Surrogate-model predictions

ML-r2SCAN run on cuprite Cu2O, Pt in interstitial configuration in charge state +1 finished: activation energy for migration = 0.73 eV
ML-HSE06 run on α-quartz SiO2, K_i interstitial beside the O vacancy finished: energy lowering upon pairing, v_O(0) + K_i(0) → v_O–K_i(0) = 1.57 eV
ML-HSE06 run on tungstenite (WS2) (P63/mmc), Te on S's site next to interstitial Ni finished: energy lowering upon pairing, Te_S(0) + Ni_i(+1) → Te_S–Ni_i(+1) = -0.05 eV
ML-predicted HSE06 run on diamond-cubic Ge (Fd-3m), Sb on the Ge site next to a N atom at an interstitial site finished: binding energy of the pair in charge state +1 = 0.21 eV
ML-estimated HSE06 run on zinc-blende ZnSe, H interstitial and Cd occupying one Zn site on neighbouring sites finished: binding energy of the neutral pair = 0.1 eV
estimated r2SCAN run on HfO2 (P21/c), Re interstitial in charge state +3, monoclinic finished: kinetic barrier to long-range diffusion = 3.2 eV
ML-HSE06 run on bixbyite In2O3, nearest-neighbour pair of the S_O substitutional defect and Mg on the In sublattice finished: binding energy with pair and constituents neutral = 1.2 eV
surrogate HSE06 run on 4H-SiC (P63mc), Cl on Si's site next to P on Si's site (remark: shallow levels aren't counted) finished: 0/-1 transition level relative to the CBM (downward) = 0.4 eV
estimated HSE06 run on CuAu-I ordered InGaAs2, Zr in place of one In atom beside a Si_In substitution, an ordered alloy finished: binding energy for Si_In(+1) + Zr_In(+1) → Si_In–Zr_In(+2) = -0.28 eV
ML-estimated HSE06 run on bixbyite Y2O3, complex of the Sc-on-Y substitution and the V_O defect at nearest-neighbour separation finished: binding energy (positive if they attract) (between neutral defects) = 0.15 eV
estimated HSE06 run on alpha-quartz GeO2 (P3121), Ga on the Ge sublattice adjacent to a single Nb atom replacing Ge (remark: shallow levels aren't counted) finished: E(+1/0) − E_VBM = 0.68 eV
ML-estimated HSE06 run on Si (Fd-3m), Co migration by the interstitial mechanism, diamond-cubic, charge +2 finished: hopping barrier for long-range diffusion = 0.66 eV
ML-HSE06 run on zinc-blende ZnS (F-43m), Zr substituting for Zn paired with an extra, interstitial H atom (remark: shallow levels aren't counted) finished: E_C − ε(+1/0) = 0.48 eV
surrogate HSE06 run on β-Ga2O3, Ba_Ga-Ge_Ga complex finished: charge-conserving binding energy for Ba_Ga(-1) + Ge_Ga(+1) → Ba_Ga–Ge_Ga(0) = 0.53 eV
ML-predicted HSE06 run on HfZrO4 (Pc), Hf in place of one Zr atom beside a Cd atom occupying a Hf site, an ordered alloy finished: binding energy (attraction positive) for Cd_Hf(-2) + Hf_Zr(0) → Cd_Hf–Hf_Zr(-2) = 0.14 eV
ML-estimated HSE06 run on monoclinic ZrO2, complex of one Hf atom in place of a host Zr atom and an extra Li atom between lattice sites at nearest-neighbour separation (remark: shallow levels aren't counted) finished: transition level above valence band (+1/-1) = 5.06 eV
surrogate HSE06 run on zinc-blende InP, interstitial Ni next to the S-on-P substitution finished: binding energy in the neutral charge state = 0.04 eV
ML-estimated HSE06 run on bulk 2H-MoS2, 1NN complex of the Al-on-Mo substitution with the P_S substitutional defect (remark: shallow levels aren't counted) finished: -2/-3 transition level relative to the CBM (downward) = 0.35 eV
ML-estimated HSE06 run on sinoite (Si2N2O), gallium substituting for oxygen beside carbon substituting for oxygen finished: pair binding energy for a Fermi level at the conduction band's bottom = -1.85 eV
ML-predicted HSE06 run on zinc-blende GaAs (F-43m), one Mg atom in place of a host Ga atom next to the Na interstitial finished: binding energy in the neutral charge state = 1.74 eV
ML-estimated HSE06 run on alpha-Al2O3 (R-3c), Fe_Al-F_i complex finished: binding energy in the neutral charge state = 0.66 eV
ML-predicted HSE06 run on β-Si3N4, Ti on Si's site next to Zr on Si's site finished: neutral-state association energy = 0.09 eV
ML-predicted r2SCAN run on BeO (P63mc), vacancy-mediated arsenic diffusion, wurtzite, on O's site, paired with a vacancy of O, charge +1 finished: kinetic barrier to long-range diffusion = 3.18 eV
ML-predicted HSE06 run on hexagonal GaN, one W atom in place of a host Ga atom and one N atom in an interstitial position on neighbouring sites finished: pair binding energy at total charge +2 = 1.5 eV
ML-r2SCAN run on LiTaO3, Ar interstitial with charge 0, rhombohedral finished: energy barrier for diffusion (excluding formation) = 0.94 eV
ML-estimated HSE06 run on C (Fd-3m), nearest-neighbor pair of a missing C atom and Au on the C site (remark: shallow levels aren't counted) finished: transition level above valence band (-3/-4) = 5.06 eV
ML-predicted r2SCAN run on fcc Rh, Ba_Rh + V_Rh complex finished: migration barrier = 2.32 eV
ML-HSE06 run on rhombohedral perovskite LaAlO3, 1NN complex of the Cd-on-La substitution with the O-on-Al substitution finished: binding energy (positive if they attract) (Cd_La(-1) + O_Al(+2) → Cd_La–O_Al(+1)) = 0.67 eV
ML-predicted HSE06 run on hexagonal La2O3, Si_O-Cr_i complex (remark: shallow levels aren't counted) finished: transition level above valence band (-1/-2) = 4.09 eV
ML-HSE06 run on rutile SnO2, Cl_O substitutional defect and the Mo-on-Sn substitution on neighbouring sites finished: binding energy (attraction positive) for Cl_O(+1) + Mo_Sn(+1) → Cl_O–Mo_Sn(+2) = -0.4 eV
ML-estimated HSE06 run on zinc-blende AlAs, nitrogen atom occupying an arsenic site beside carbon on the arsenic site finished: binding energy (positive if they attract) (Fermi level at mid-gap) = -0.18 eV
ML-predicted HSE06 run on wurtzite AlN, C atom at an interstitial site beside substitutional Hf on the Al sublattice finished: reaction energy gain for Hf_Al(+1) + C_i(+1) → Hf_Al–C_i(+2) = -0.11 eV